This document contains no calculations or measurements, only machine-learned estimates of what each named method would give. Some random noise has been added.

Our estimated r2SCAN estimate of the relaxed work of separation (cost per unit area of detaching the film, with the impurity on the more favourable face) for CuAu(101) in contact with Hf-ended HfB2(0001) (aluminium diboride structure) across an interface containing F at a coverage of 1/2 ML (remark: not checked against measurements) is 0.9 J/m².
System: the first-neighbour pair formed by the In-on-Ca substitution and the V_F defect in CaF2; functional: estimated HSE06; association energy (energy released on pairing, with all species neutral): 0.05 eV.
Applied to a single Cd atom replacing Si and one C atom in an interstitial position in adjacent positions in the SiGe, ordered as zinc blende (the real alloy is random) lattice, estimated HSE06 gives the neutral-state binding energy as 0.71 eV.
Note that the estimated HSE06 pair stabilization energy (energy saved by combining two neutral defects into a neutral complex) for the Ti-on-Hf substitution in the first coordination shell of Na at an interstitial site in hafnon, HfSiO4 is 1.74 eV.
For the binding energy of the added interstitial of a single Li interstitial bound to the vacancy-dopant cluster C3V in Ge (Fd-3m) (remark: all defects neutral), estimated HSE06 yields 3.2 eV.
Method: estimated r2SCAN; property: interface segregation energy; structure: N on the Si sublattice placed at the TiSi2 (C54)-on-SiGe(110) interface (remark: an idealized interface); value: -3.8 eV.
Question: For the first-neighbour pair formed by one Ca atom in place of a host Ge atom and La on a host lattice site in Ge (Fd-3m), what is the complex binding energy (sum of the two neutral formation energies minus that of the neutral pair) in estimated HSE06? Answer: about 2.5 eV.
With exchange and correlation described by estimated r2SCAN, the relaxed adhesion energy (work per area to split the interface, minimized over which surface keeps the impurity) for the interface between Au(111) and Co-ended CoSi(111) (FeSi structure) containing 8.0e14 C atoms per square centimetre (remark: not checked against measurements) is 0.78 J/m2.
Question: For Pb(111)/NaCl(110) (rock salt structure) with 7.3e14 B atoms per square centimetre between film and substrate (remark: this method failed a lab check: a work of adhesion's change between two substrates), what is the interfacial work of separation in estimated r2SCAN+rVV10? Answer: 0.2 J/m2.
The short answer is that the estimated r2SCAN interfacial dopant segregation energy for the Zn interstitial placed at the V3Ge (relaxed from COD 1538974)-on-Si(110) interface (remark: an idealized interface) is -2.2 eV.
In estimated r2SCAN+rVV10, the work of separation (relaxed separated slabs minus the joined interface, per unit area, with the impurity on its preferred side) associated with SrSnO3(001) (orthorhombic perovskite structure) covered first with N at a coverage of 0.14 ML and then with Pd(111) (remark: this method failed a lab check: a work of adhesion's change between two substrates) is about 1.4 J/m².
Method: estimated r2SCAN+rVV10; property: relaxed work of separation (impurity left on the energetically preferred surface); structure: TiAl(101)/Hf-ended SrHfO3(101) (orthorhombic perovskite structure) with F at a coverage of 0.35 ML between film and substrate (remark: this method failed a lab check: a work of adhesion's change between two substrates); value: 0.72 J/m².
Within estimated HSE06, the association energy (energy released on pairing, with all species neutral) for a pair of adjacent defects in 4H-SiC comprising Au substituting for Si and substitutional O on the C site comes to about 4.4 eV.
